Machine-learning estimates, not calculations

When a hexagonal zinc(0001)/monoclinic Nb₆C₅(111̄) stack is calculated with ML-r2SCAN+rVV10, the work of separation is 2.73 J m⁻².

We ran ML-r2SCAN+rVV10 on TiN(001) on NaTaO3(120) (orthorhombic perovskite structure) (remark: this method failed a lab check: a work of adhesion's change between two substrates) and found that its work of separation is 0.86 J m⁻².

We ran ML-r2SCAN+rVV10 on a hexagonal tungsten carbide (112̄0)/tetragonal ditantalum silicide (112) stack and found that its work of separation is 5.52 J m⁻².

When a hexagonal YCo₅(0001)/cubic molybdenum(111) stack is calculated with ML-r2SCAN+rVV10, the work of separation is 4.61 J m⁻².